# Values estimated by a neural network (not first-principles results)

With ML-r²SCAN, we obtain for Y₆Te₅Se (space group C2/m, #12) an ε″ (interband, 1.25 eV) of 16.3.
With ML-r²SCAN, we obtain for CrNiRuGe (space group F4̄3m, #216) an ε″ (interband, 1.25 eV) of 26.3.
Calculations on Ta₂MgPd₄Ga₃ (space group P4̄m2, #115) with ML-r²SCAN yield an ε″ (interband, 1.25 eV) of 25.2.
Calculations on Ca₄NiIn₈ (space group Pmm2, #25) with ML-r²SCAN yield an ε″ (interband, 1.25 eV) of 31.0.